Machine-learning estimates for possibly hypothetical materials.

compound, method, remark, conduction band step from BiScO3 to Ba0.5Pb0.5SnO3 [eV]
BiScO3/BaxPb1−xSnO3 (x = 0.5) interface grown on NdYO3(001), an ML model of a dielectric-dependent hybrid + SOC, this method failed a lab check, -1.1